Machine-learning estimates, not calculations

Compound; Functional; Remark; Work of separation [J/m²]
Zr2Si(101) (I4/mcm) grown on Sr2PdO3(001) (Immm); ML-r2SCAN+rVV10; this method failed a lab check: work of separation; 1.7
film of Cr(110) on fluorite-type CaF2(110); ML-r2SCAN+rVV10; this method failed a lab check: a work of adhesion's change between two substrates; 0.8
YAg(110) (Pm-3m) grown on Nb4N5(100) (I4/m); ML-r2SCAN+rVV10; -; 2.7
NbP(001) (I4_1md) grown on PdSi(101) (Pnma); ML-r2SCAN+rVV10; -; 3.7
film of Ce(001) on calcium hexaboride-type YB6(111); ML-r2SCAN+rVV10; this method has passed no lab check, and failed one on pairs that react; 2.4
Bi(01-12) (R-3m) grown on TiAlN2(001) (P4/mmm) [rock salt (100)]; ML-r2SCAN+rVV10; -; 1.3
BaZnO2(0001) (P3_121) grown on CsCl(110) (Pm-3m); ML-r2SCAN+rVV10; -; 0.5
MgPd(111) (Pm-3m) grown on Cu3Sn(021) (Pmmn); ML-r2SCAN+rVV10; -; 2.6
Ta2GaC(0001) (P6_3/mmc) grown on GdAlO3(110) (Pnma); ML-r2SCAN+rVV10; this method failed a lab check: work of separation; 2.1
film of Ce(111) on rutile-type SnO2(101); ML-r2SCAN+rVV10; this method failed a lab check: a work of adhesion's change between two substrates; 5.9
Fm-3m TmN(100) on P3121 BaZnO2(01-12); ML-r2SCAN+rVV10; -; 1
Ni3Se2(10-11) (R32) grown on GeTe(11-20) (R3m); ML-r2SCAN+rVV10; this method failed a lab check: work of separation; 1